{"formula": "hexagonal HfTi4ZnO6", "sg": "P-6", "xc": "ML-r²SCAN+U", "estimated band gap [eV]": 0.0}
{"formula": "triclinic B28H18Br3Cl3", "sg": "P-1", "xc": "ML-r²SCAN+rVV10", "estimated band gap [eV]": 3.7}